These calculated values have been blurred a little, so none is exact

compound & space group & system & theory & remark & result \\
\hline
m-HfO2 & - & Si on Hf's site next to Ti on Hf's site & approximate HSE06 & the host may rearrange around Si_Hf–Ti_Hf(+2) & transition level below conduction band (+2/+1) 5.25 eV \\
wurtzite AlN & - & complex of hafnium replacing an aluminum atom and yttrium replacing an aluminum atom & approximate HSE06 & - & CBM-referenced depth of ε(+1/0) 0.79 eV \\
h-BN & P63/mmc & Si_B substitution beside a C atom occupying a N site & approximate HSE06 & - & E_C − ε(+1/0) 4.59 eV \\
InGaZnO4 & P2/m & single Zn atom replacing Ga as a nearest neighbour of Sn occupying one Ga site, an ordered alloy & approximate HSE06 & - & depth of the +1/0 level below the CBM 2.48 eV \\
4H-SiC & P63mc & magnesium on the silicon site paired with a vacancy on the silicon site & approximate HSE06 & Mg_Si–v_Si(0) can rearrange into a lower defect; Mg_Si–v_Si(-1) can rearrange into a lower defect; the host may rearrange around Mg_Si–v_Si(-1); Mg_Si–v_Si can rearrange into a lower defect & transition level below conduction band (0/-1) 1.84 eV \\
alpha-Al2O3 & - & substitutional Zn on the Al site in the first coordination shell of the C-on-O substitution & approximate HSE06 & C_O–Zn_Al(-2) is lower with its parts further apart; C_O–Zn_Al(-3) has rearranged away from the named sites & depth of the -2/-3 level below the CBM 2.2 eV \\
wurtzite GaN & P63mc & P in place of one N atom beside Fe on the Ga site & approximate HSE06 & - & transition level below conduction band (0/-1) 0.62 eV \\
MgO & Fm-3m & Na occupying one Mg site next to the Na_Mg substitutional defect & approximate HSE06 & - & -1/-2 thermodynamic level below the CBM 5.78 eV \\